Estimates for ideal, clean interfaces

Calculations on Pnma Ni3B(010) on Im-3m V(100) with ML-r²SCAN+rVV10 yield a work of separation of 5.42 J m-2. With ML-r²SCAN+rVV10, we obtain for I4/mcm Cr5B3(001) on I-42d CaGeN2(001) (remark: this method failed a lab check: work of separation) a work of separation of 3.85 J m-2. With ML-r²SCAN+rVV10, we obtain for hexagonal Hf(10-11) covered by tetragonal HfH₂(101) a work of separation of 3.12 J m-2. Calculations on cubic Al(110) covered by cubic VRh₃(110) with ML-r²SCAN+rVV10 yield a work of separation of 5.48 J m-2.